Machine-learning estimates, not calculations

- P6222 NbSi2(0001) on Pnma SrZrO3(010): surrogate r²SCAN+rVV10 (remark: this method failed a lab check: work of separation) work of separation W_sep 1.73 J/m²
- orthorhombic GeS(100) with a cubic GaSb(100) overlayer: surrogate r²SCAN+rVV10 work of separation W_sep 0.39 J/m²
- hexagonal SrCuAs(10-10) with a tetragonal YSi2(001) overlayer: surrogate r²SCAN+rVV10 (remark: this method failed a lab check: work of separation) work of separation W_sep 1.27 J/m²
- hexagonal SrCuAs(0001) with a face-centered cubic Th(100) overlayer: surrogate r²SCAN+rVV10 (remark: this method failed a lab check: work of separation) work of separation W_sep 1.06 J/m²
- trigonal Pd3P2S8(0001) with a cubic ThO2(111) overlayer: surrogate r²SCAN+rVV10 work of separation W_sep 0.21 J/m²
- tetragonal CsN3(101) with a CsCl-type VTc(100) overlayer: surrogate r²SCAN+rVV10 (remark: this method failed a lab check: work of separation) work of separation W_sep 0.94 J/m²
- monoclinic GaTe(20-1) with a monoclinic Sb2AsS2(20-1) overlayer: surrogate r²SCAN+rVV10 work of separation W_sep 0.31 J/m²
- Pm-3m TiIr3(110) on I-42m Cu2ZnGeS4(001): surrogate r²SCAN+rVV10 (remark: this method failed a lab check: work of separation) work of separation W_sep 2.31 J/m²
- fcc Cu(111) with a D0a Cu3Al(001) overlayer: surrogate r²SCAN+rVV10 work of separation W_sep 3.34 J/m²
- proustite Ag3AsS3(11-20) with a cubic CdSe(100) overlayer: surrogate r²SCAN+rVV10 work of separation W_sep 0.73 J/m²
- monoclinic Te2O5(100) with an orthorhombic GeSe(100) overlayer: surrogate r²SCAN+rVV10 work of separation W_sep 1.28 J/m²
- cubic La(111) with a MAX-phase Ti2GaN(0001) overlayer: surrogate r²SCAN+rVV10 work of separation W_sep 2.87 J/m²
- orthorhombic LiC(011) with a face-centered cubic Au(111) overlayer: surrogate r²SCAN+rVV10 (remark: this method failed a lab check: work of separation) work of separation W_sep 1.01 J/m²
- Co2Si-type Ni2Ge(100) with a B2 YbIn(110) overlayer: surrogate r²SCAN+rVV10 work of separation W_sep 2.67 J/m²
- P4/nmm TaMoN(001) on Fm-3m GdSb(100): surrogate r²SCAN+rVV10 work of separation W_sep 1.91 J/m²
- Pm-3m ThTe(110) on I-42d AgAlS2(110): surrogate r²SCAN+rVV10 (remark: this method failed a lab check: work of separation) work of separation W_sep 1.14 J/m²
- cubic CsAu(110) with a cubic BaF2(110) overlayer: surrogate r²SCAN+rVV10 work of separation W_sep 0.66 J/m²
- cubic PbS(100) with a tetragonal Ba3TiS5(001) overlayer: surrogate r²SCAN+rVV10 work of separation W_sep 0.64 J/m²
- B3 BeTe(110) with a hexagonal SrAg5(0001) overlayer: surrogate r²SCAN+rVV10 (remark: this method failed a lab check: work of separation) work of separation W_sep 0.89 J/m²
- rhombohedral LaCuO2(01-12) with a rhombohedral CuGaO2(01-12) overlayer: surrogate r²SCAN+rVV10 work of separation W_sep 1.29 J/m²
- hexagonal PrBr3(11-20) with a CsCl-type TiRe(100) overlayer: surrogate r²SCAN+rVV10 (remark: this method failed a lab check: work of separation) work of separation W_sep 0.93 J/m²
- P63/mmc Ho(0001) on P4/mbm V3B2(110): surrogate r²SCAN+rVV10 work of separation W_sep 4.13 J/m²
- trigonal CaCd2As2(0001) with an orthorhombic perovskite NdScO3(001) overlayer: surrogate r²SCAN+rVV10 work of separation W_sep 0.79 J/m²
- cubic RbI(110) with a tetragonal TaO2(100) overlayer: surrogate r²SCAN+rVV10 (remark: this method failed a lab check: work of separation) work of separation W_sep 0.47 J/m²